Surrogate-model predictions

With ML-estimated r2SCAN, we obtain for Hf on Al moving with a neighbouring V_Al [-2] in AlN (P63mc) (wurtzite) a long-range migration barrier of 2.72 eV.
With ML-estimated r2SCAN, we obtain for mobile interstitial Hf, q = +2 in InGaAs2 (P-4m2) (ordered zinc-blende) a kinetic barrier to long-range diffusion of 1.15 eV.
With estimated HSE06, we obtain for the interstitial As atom in the +1 charge state in wurtzite BeO a migration barrier of 1.19 eV.
With ML-r2SCAN, we obtain for Au in interstitial configuration in the -1 charge state in SiC (3C) a kinetic barrier to long-range diffusion of 1.88 eV.
Calculations on interstitially diffusing Pd with charge +2 in β-Ga2O3 with surrogate HSE06 yield a migration enthalpy of 0.9 eV.
With ML-estimated r2SCAN, we obtain for As_O + V_O complex, q = +3 in SiO2 (α-quartz) a migration energy of 3.52 eV.
Calculations on vacancy-mediated Sb_Zr (V_Zr partner) in rock-salt ZrN with ML-predicted r2SCAN yield a kinetic barrier to long-range diffusion of 3.72 eV.
With ML-predicted r2SCAN, we obtain for W_int^+4 in Y3Al5O12 (Ia-3d) (garnet) a long-range migration barrier of 1.54 eV.
With ML-r2SCAN, we obtain for interstitial Ru atoms with charge +4 in HfO2 (polar orthorhombic) an energy barrier for diffusion (excluding formation) of 2.78 eV.
With estimated r2SCAN, we obtain for the interstitial Cd atom in the +2 charge state in In2O3 (bixbyite) a migration barrier of 1.08 eV.
Calculations on migration of interstitial arsenic in ZnS (F-43m) (zinc-blende, charge +3) with ML-r2SCAN yield a migration energy of 1.19 eV.
With ML-r2SCAN, we obtain for the interstitial Ni atom carrying total charge +1 in BAs (F-43m) (zinc-blende) a migration barrier of 1.1 eV.
Calculations on Ru(i) [+1] in ZnSe (F-43m) (zinc-blende) with surrogate r2SCAN yield a rate-limiting migration barrier of 0.6 eV.
With ML-estimated r2SCAN, we obtain for migration of interstitial Ba in TiO2 (P42/mnm) (rutile, charge +2) a migration energy of 1.72 eV.
With ML-HSE06, we obtain for the S_O-V_O pair with charge 0 in GeO2 (rutile) a migration energy of 3.92 eV.
With ML-predicted r2SCAN, we obtain for Ta on the Si site paired with a Si vacancy in TiSi2 (Fddd) (C54) a long-range migration barrier of 1.68 eV.
With ML-HSE06, we obtain for interstitially diffusing Pt carrying total charge +1 in C (diamond-cubic) a migration barrier of 3.69 eV.
Calculations on interstitial Ta atoms, q = +4 in ZrO2 (P21/c) (monoclinic) with estimated r2SCAN yield a migration barrier of 2.29 eV.
Calculations on migration of interstitial antimony in MgO (Fm-3m) (rock-salt, charge +1) with surrogate r2SCAN yield a migration energy of 0.94 eV.
Calculations on Mo_int carrying total charge +2 in GaP (F-43m) (zinc-blende) with estimated r2SCAN yield an energy barrier for diffusion (excluding formation) of 1.31 eV.
Calculations on interstitial Cr, q = +3 in BN (zinc-blende) with ML-HSE06 yield a rate-limiting migration barrier of 2.2 eV.
With estimated HSE06, we obtain for Te interstitial in charge state +2 in CaF2 (Fm-3m) (fluorite-type) a migration energy of 1.64 eV.
With surrogate r2SCAN, we obtain for vacancy-mediated Ag_Zn (V_Zn partner) with charge -3 in ZnTe (zinc-blende) an energy barrier for diffusion (excluding formation) of 1.28 eV.
With ML-predicted HSE06, we obtain for Pd_int(+2) in ZrSiO4 (zircon-type) a hopping barrier for long-range diffusion of 0.84 eV.